Estimates, from a fitted model

For each compound: ML-estimated heat conductivity [W/(m K)]; ML-estimated volume per atom [Å³]; ML-estimated Debye temperature [kelvin]
ZrBiPd: 5.00 21 189
TiBa4O6: 1.12 17.8 301
ScI3: 1.24 38 134
CaAl3: 49.7 21 462
BeGeAs2 (I-42d): 36.2 19.6 409
Sr(HO)2: 8.1 12.0 337
Eu0.9Ba0.1O: 1.87 17.5 333
FFeNiS3Sr: 1.72 18.4 299
Zn2SnS4: 2.23 22 276
Na8PtO6: 2.71 13.1 406
InP0.9Sb0.1: 14.0 26 286
BaAl1.99Cu0.01O4: 3.08 15.0 431
ordered K0.2Li1.8Te: 2.38 24 260
LaMo4P12: 6.2 16.1 531
RbAg2F3: 0.68 17.7 186
HfSnH4NF7: 0.85 11.8 236
ZnIn2SiSb2P2: 3.68 26 280
Ba2Cl: 8.9 43 144
CeNaSb2: 1.94 29 197
Zn0.79In0.21S: 4.36 21 307
BaZrSnO5: 2.79 14.4 444
PbS0.83Se0.17: 1.31 27 183
P2WCl2O5: 4.83 17.9 234
SiPSe: 5.2 23 226